Within ML-r²SCAN, Mg₅Y₁₀S₁₂O₈ (C2/m) is found to have a wavenumber of the most intense infrared band of 378 cm^-1.